ML-r2SCAN + SOC gives Ca1 O11 P4 (P-1, no. 2) a valence spin splitting of 0.0 meV.